Learned estimates of DFT results for known or invented materials (not calculations)

formula; space group; system; method; remark; result
monolayer WS2 in contact with Os (10-10); -; -; ML-r²SCAN+rVV10; -; work of separation without relaxation 1.58 J m⁻²
HgIn (10-14)/MoSi2 (101), coincidence cell 4; -; -; ML-r²SCAN+rVV10; this method failed a lab check; W_sep 1.79 J m⁻²
Se0.47Ge0.32As0.21 glass; -; -; ML-r²SCAN with HSE06's shift; "a learned potential made the glass; this method failed a lab check"; estimated Tauc-plot optical bandgap 1.15 eV
C14H18Br2HgN2; P-1, #2; -; ML-HSE06; -; estimated VBM–CBM gap 3.71 eV
silver indium telluride (AgInTe2); I-42d, #122; paired Ag-on-In and In-on-Ag antisites, charge: 0; ML-r²SCAN+rVV10; -; E_f (close antisite pair) 0.85 eV
magnesium titanate (MgTiO3); R-3, #148; Nb-on-Ti substitution; ML-r²SCAN with HSE06 band edges; further charges may be stable; ε(0/+1) − Ev 4.38 eV
a-SiO2 with a Pd3Y overlayer; -; -; ML-r2SCAN; a learned potential made the glass; ideal work of separation with unrelaxed surfaces 1.25 J m⁻²
Mg4Nb2O9 (0001)/MoSe2 (0001) heterostructure; -; -; ML-r²SCAN+rVV10 with HSE06 band edges; -; valence-band offset (Mg4Nb2O9 minus MoSe2) -0.87 eV